# Output of a DFT surrogate for known or invented materials (not first-principles results)

| Formula | Symmetry | System | Method | Remark | Result |
|---|---|---|---|---|---|
| potassium strontium thorium selenide (K₂SrThSe₄) | P2/m, No. 10 | - | ML-DFT-r2SCAN | - | high-frequency dielectric constant ε_∞ (r2SCAN) 4.6 |
| non-crystalline iron-arsenic-antimony-sulfur (8 at.% Fe, 37 at.% As, 3 at.% Sb and 52 at.% S) | - | - | ML-r2SCAN+rVV10 | a learned potential made the glass | energy of formation from the elements -0.1 eV atom⁻¹ |
| NaSc2Ti4Nb4O11 | P63mc | (0001) surface | an ML model of the study of adsorption in HSE06+D4 (starting from r2SCAN+rVV10's structures) | - | adsorption energy of hydrogen from HSE06 with the D4 dispersion correction -0.6 eV |
| β-AlIn0.25Ga0.75O3/β-Ga2O3 on β-Al1.25In0.25Ga0.5O3(010) | - | - | an ML model of a dielectric-dependent hybrid with spin–orbit coupling | this method failed a lab check | valence band offset E_v(β-AlIn₀.₂₅Ga₀.₇₅O₃) − E_v(β-Ga₂O₃) -0.1 eV |
| interface between Ni₃Al and a-Al₂O₃, interfacial oxygen 2 nm⁻² | - | - | ML-DFT-r2SCAN | a learned potential made the glass; this method failed a lab check | EWF 4.6 eV |
| Hg in Ag at 500 K | - | - | ML-DFT-r2SCAN | - | grain-boundary segregation free energy ΔG_seg -0.1 eV |
| Y₃CuGeSe₇ | P6₃, No. 173 | fluorine replacing selenium, Δμ at the growth limit of lowest defect ΔH_f | ML-r2SCAN with HSE06 band edges | further charges may be stable | ΔH_f (E_F = E_VBM + E_g/2) 1.6 eV |
| orthorhombic perovskite BaTiO₃(010) on a cubic Cu₃NbSe₄(110) substrate | - | - | ML-r2SCAN+rVV10 with HSE06 band edges | - | valence band offset E_v(BaTiO₃) − E_v(Cu₃NbSe₄) -2.3 eV |
| scandium hafnium oxide (Sc₂HfO₅) | Amm2, No. 38 | - | ML-DFT-r2SCAN | - | bulk modulus B_0 173 GPa |
| yttrium manganese silicide (YMnSi₂) | P2₁/m, No. 11 | (11-1) surface | an ML model of the study of adsorption in HSE06+D4 (starting from r2SCAN's structures) | - | adsorption energy of nitrogen from HSE06 with the D4 dispersion correction -0.9 eV |
| H2CdGeS4 | Pmn21 | H migration by the vacancy mechanism, charge: 1, path: the easiest | ML-r2SCAN on a learned potential's paths | - | activation barrier for hopping 0.8 eV |
| VZnMo₃W₂ intermetallic | Fddd, No. 70 | - | ML-DFT-r2SCAN | - | formation energy from the elements 0.0 eV atom⁻¹ |
| non-crystalline Ga-Ti-O (cation ratio Ga:Ti = 53:47) | - | - | ML-r2SCAN+rVV10 | a learned potential made the glass | energy of formation from the elements -2.7 eV atom⁻¹ |
| interface between Rh₃Cd and a-ZrO₂ | - | - | ML-DFT-r2SCAN | a learned potential made the glass | ideal work of separation with unrelaxed surfaces 1.2 J m-2 |
| Sr2VN3 | C2/c | interstitial Li | ML-DD-RSH-CAM | further charges may be stable | trap level E_t − E_v (1+/0) 2.5 eV |
| bcc Cr(100) deposited on orthorhombic GdAlO₃(110) | - | - | ML-r2SCAN+rVV10 with HSE06 band edges | this method failed a lab check; 4f levels left out | Schottky barrier to the conduction band 2.5 eV |